BeSc9O13(OH)3 (space group P1), (210) surface by ML-r2SCAN -> surface energy per unit area 1.00 J m⁻²